- Na<sub>2</sub>BiSbSe<sub>4</sub> (P2/m): ML-r²SCAN shifted to the HSE06 gap predicted absorption threshold measured from the band-gap energy 0.630 eV
- Ca<sub>4</sub>P<sub>2</sub>Se (I-42d): ML-r²SCAN+rVV10 shifted to the HSE06 gap predicted absorption threshold measured from the band-gap energy 0.184 eV
- WMoTe2S2 (P-6m2): ML-r²SCAN+rVV10 shifted to the HSE06 gap predicted absorption threshold measured from the band-gap energy 0.933 eV
- Sn2(TeO4)3 (R-3): ML-r²SCAN shifted to the HSE06 gap predicted absorption threshold measured from the band-gap energy 0.423 eV
- Cs<sub>2</sub>TeBr<sub>4</sub>Cl<sub>2</sub> (I4/mmm): ML-r²SCAN+rVV10 shifted to the HSE06 gap predicted absorption threshold measured from the band-gap energy 0.423 eV
- Ra2RhNpO6 (P3m1): ML-r²SCAN+U shifted to the HSE06 gap predicted absorption threshold measured from the band-gap energy 0.127 eV
- InHSnO<sub>3</sub> (C2/c): ML-r²SCAN shifted to the HSE06 gap predicted absorption threshold measured from the band-gap energy 0.416 eV
- ZrOS<sub>2</sub> (P2<sub>1</sub>/m): ML-r²SCAN+rVV10 shifted to the HSE06 gap predicted absorption threshold measured from the band-gap energy 0.442 eV
- CaZn<sub>2</sub>(PO<sub>4</sub>)<sub>2</sub>(OLi) (Pbam): ML-r²SCAN+U shifted to the HSE06 gap predicted absorption threshold measured from the band-gap energy 0.097 eV
- Rb<sub>2</sub>CsTl<sub>3</sub>Cl<sub>6</sub> (rubidium cesium thallium chloride) (C2/m): ML-r²SCAN+rVV10 shifted to the HSE06 gap predicted absorption threshold measured from the band-gap energy 0.114 eV
- Ca<sub>4</sub>PSe<sub>2</sub>Cl (P3<sub>2</sub>): ML-r²SCAN+rVV10 shifted to the HSE06 gap predicted absorption threshold measured from the band-gap energy 0.175 eV
- BaZnAs2O7 (P-1): ML-r²SCAN shifted to the HSE06 gap predicted absorption threshold measured from the band-gap energy 0.500 eV
- Pb<sub>6</sub>O(BO<sub>3</sub>)<sub>3</sub>F (Pbcm): ML-r²SCAN shifted to the HSE06 gap predicted absorption threshold measured from the band-gap energy 0.301 eV
- LaTe<sub>4</sub>At<sub>3</sub>OsRh<sub>2</sub> (C2/m): ML-r²SCAN+rVV10 shifted to the HSE06 gap predicted absorption threshold measured from the band-gap energy 0.318 eV
- Tb3AsO7 (Cmcm): ML-r²SCAN shifted to the HSE06 gap (remark: 4f levels left out) predicted absorption threshold measured from the band-gap energy 0.519 eV
- ZrOSeBr<sub>6</sub> (Pmma): ML-r²SCAN+rVV10 shifted to the HSE06 gap predicted absorption threshold measured from the band-gap energy 0.078 eV
- CrHoO<sub>5</sub> (chromium holmium oxide) (C2/c): ML-r²SCAN+U shifted to the HSE06 gap (remark: 4f levels left out) predicted absorption threshold measured from the band-gap energy 0.104 eV
- Cs2AgGa3F12 (P1): ML-r²SCAN shifted to the HSE06 gap predicted absorption threshold measured from the band-gap energy 1.214 eV
- Na<sub>2</sub>MnS<sub>3</sub> (sodium manganese sulfide) (C2/m): ML-r²SCAN shifted to the HSE06 gap predicted absorption threshold measured from the band-gap energy 0.254 eV
- NaHf<sub>2</sub>VF<sub>11</sub> (sodium hafnium vanadium fluoride) (C2/m): ML-r²SCAN+U shifted to the HSE06 gap predicted absorption threshold measured from the band-gap energy 0.104 eV
- Ca<sub>4</sub>HfZrO<sub>8</sub> (calcium hafnium zirconium oxide) (Pbam): ML-r²SCAN shifted to the HSE06 gap predicted absorption threshold measured from the band-gap energy 0.384 eV
- Ba<sub>2</sub>UZrN<sub>6</sub> (barium uranium zirconium nitride) (Cmc2<sub>1</sub>): ML-r²SCAN+U shifted to the HSE06 gap predicted absorption threshold measured from the band-gap energy 0.163 eV
- SrAgScO<sub>3</sub> (strontium silver scandium oxide) (Pnma): ML-r²SCAN+rVV10 shifted to the HSE06 gap predicted absorption threshold measured from the band-gap energy 0.283 eV
- Mn<sub>6</sub>VO<sub>8</sub> (manganese vanadium oxide) (I4/mmm): ML-r²SCAN+U shifted to the HSE06 gap predicted absorption threshold measured from the band-gap energy 0.618 eV